Calculated results with some random noise added

With approximate HSE06 hybrid DFT, we obtain for the (Al_{Hf}–Mg_{Hf}) defect complex in baddeleyite-type hafnia (remark: the host may rearrange around Al_Hf–Mg_Hf(0)) an Eb (positive if bound) for neutral pair from neutral constituents of 1.45 eV.